Surrogate-model predictions

At the ML-estimated HSE06 level, the vacancy-Br pair (Va_Sc–Br_O) in bixbyite Sc2O3 shows a complex binding energy (> 0 is attractive) for (Br_O–Va_Sc)• from Br_O• + Va_Sc× of 2.55 eV.

According to ML-estimated HSE06, the vacancy-Li pair (Va_Ga–Li_Ga) in wurtzite GaN has a complex binding energy (> 0 is attractive) for neutral pair from neutral constituents of 1.85 eV.

At the surrogate HSE06 level, the S-Al pair (S_As–Al_Ga) in ZB GaAs shows a complex binding energy (> 0 is attractive) for Fermi energy at the conduction band edge of 0.07 eV.

At the ML-predicted HSE06 level, the Ti-Li pair (Ti_Sn–Li_Sn) in rutile SnO2 (space group P42/mnm, tetragonal) shows a complex binding energy (> 0 is attractive) for Fermi energy at the valence band edge of 0.68 eV.